Output of a DFT surrogate.

With ML-r2SCAN+rVV10, we obtain for a-In0.7Ga0.16Al0.14O1.5 (remark: a learned potential made the glass) a Young's modulus of 112 GPa.
With ML-r2SCAN+rVV10, we obtain for a-Si0.14B0.28C0.58 (ρ = 2.040 g/cm³) (remark: a learned potential made the glass) a Young's modulus of 180 GPa.
With ML-r2SCAN+rVV10, we obtain for a-Sb52Te14Zn34 (remark: a learned potential made the glass) a Young's modulus of 41.4 GPa.
Calculations on a-S44Sb23Se11Te22 with ML-r2SCAN+rVV10 (remark: a learned potential made the glass) yield a Young's modulus of 19.1 GPa.
With ML-r2SCAN+rVV10, we obtain for a-Hf0.65P0.28Al0.07O2.105 (remark: a learned potential made the glass) a Young's modulus of 105 GPa.
With ML-r2SCAN+rVV10, we obtain for amorphous La47Nb47Y6 oxide (remark: a learned potential made the glass) a Young's modulus of 78 GPa.
With ML-r2SCAN+rVV10, we obtain for a-Hf0.57Ta0.31W0.12O2.275 (remark: a learned potential made the glass) a Young's modulus of 106 GPa.
With ML-r2SCAN+rVV10, we obtain for amorphous Mo55In30Zn15 oxide (remark: a learned potential made the glass) a Young's modulus of 59 GPa.
With ML-r2SCAN+rVV10, we obtain for a-W0.46Sn0.31Hf0.23O2.46 (remark: a learned potential made the glass) a Young's modulus of 67 GPa.
With ML-r2SCAN+rVV10, we obtain for a-Ge48S20Se13Ti19 (remark: a learned potential made the glass) a Young's modulus of 62 GPa.
Calculations on a-Al0.58Zr0.39P0.03O1.725 with ML-r2SCAN+rVV10 (remark: a learned potential made the glass) yield a Young's modulus of 142 GPa.
With ML-r2SCAN+rVV10, we obtain for a-Hf0.46Sr0.37Y0.17O1.545 (remark: a learned potential made the glass) a Young's modulus of 93 GPa.
Calculations on amorphous Ga50Si25B19N6 at 2.765 g/cm³ with ML-r2SCAN+rVV10 (remark: a learned potential made the glass) yield a Young's modulus of 151 GPa.
With ML-r2SCAN+rVV10, we obtain for amorphous Hf54H41La5 oxide (remark: a learned potential made the glass) a Young's modulus of 119 GPa.
With ML-r2SCAN+rVV10, we obtain for amorphous Sn71Ga19Au10 oxide (remark: a learned potential made the glass) a Young's modulus of 123 GPa.
Calculations on a-Ta0.69Si0.27Hf0.04O2.345 with ML-r2SCAN+rVV10 (remark: a learned potential made the glass) yield a Young's modulus of 83 GPa.
Calculations on a-Ge34Se32Si34 with ML-r2SCAN+rVV10 (remark: a learned potential made the glass) yield a Young's modulus of 58 GPa.
With ML-r2SCAN+rVV10, we obtain for Al16Ge11La73 metallic glass (remark: a learned potential made the glass) a Young's modulus of 35.3 GPa.
Calculations on a-Mg0.87Al0.13O1.065 with ML-r2SCAN+rVV10 (remark: a learned potential made the glass) yield a Young's modulus of 126 GPa.
Calculations on amorphous Ni58Ta26Si16 with ML-r²SCAN (remark: a learned potential made the glass; the modulus is about 15% above a fully relaxed glass's) yield a Young's modulus of 161 GPa.
With ML-r2SCAN+rVV10, we obtain for a-As43Ge22Si35 (remark: a learned potential made the glass) a Young's modulus of 66 GPa.
Calculations on amorphous Ti52La29Bi19 oxide with ML-r2SCAN+rVV10 (remark: a learned potential made the glass) yield a Young's modulus of 89 GPa.
With ML-r2SCAN+rVV10, we obtain for a-Hf0.56Al0.27Si0.17O1.865 (remark: a learned potential made the glass) a Young's modulus of 134 GPa.
Calculations on amorphous Si65Bi35 oxynitride with 50% N with ML-r2SCAN+rVV10 (remark: a learned potential made the glass) yield a Young's modulus of 102 GPa.
With ML-r2SCAN+rVV10, we obtain for a-N79P11Si10 (ρ = 3.424 g/cm³) (remark: a learned potential made the glass) a Young's modulus of 504 GPa.
With ML-r2SCAN+rVV10, we obtain for a-Ba0.65Al0.35O1.175 (remark: a learned potential made the glass) a Young's modulus of 51.4 GPa.
Calculations on amorphous Sb47Si14Ga39 with ML-r2SCAN+rVV10 (remark: a learned potential made the glass) yield a Young's modulus of 54 GPa.
Calculations on amorphous P33Y38Zr14Si15 with ML-r²SCAN (remark: a learned potential made the glass; the modulus is about 15% above a fully relaxed glass's) yield a Young's modulus of 94 GPa.
With ML-r2SCAN+rVV10, we obtain for amorphous As73Se27 oxide (remark: a learned potential made the glass) a Young's modulus of 42.8 GPa.
Calculations on amorphous Si94B6 oxynitride with 7% N with ML-r2SCAN+rVV10 (remark: a learned potential made the glass) yield a Young's modulus of 74 GPa.
With ML-r2SCAN+rVV10, we obtain for amorphous Mo76Zn24 oxide (remark: a learned potential made the glass) a Young's modulus of 44.2 GPa.
With ML-r2SCAN+rVV10, we obtain for a-Si0.54La0.34Zr0.12OxNy (N/(N+O) = 0.2) (remark: a learned potential made the glass) a Young's modulus of 93 GPa.